1. C4H7NO2Se in P212121, orthorhombic: ML-r2SCAN+rVV10 shifted to the HSE06 gap birefringence (λ = 589 nm) 0.122
2. bismuth magnesium molybdenum selenide (BiMg2MoSe6) in Cmcm, orthorhombic: ML-r2SCAN+U shifted to the HSE06 gap birefringence (λ = 589 nm) 0.55
3. strontium manganese niobium oxide (Sr2MnNbO6) in C2, monoclinic: ML-r2SCAN+U shifted to the HSE06 gap birefringence (λ = 589 nm) 0.158
4. ZnAsF5 in Pbcm: ML-r2SCAN shifted to the HSE06 gap birefringence (λ = 589 nm) 0.057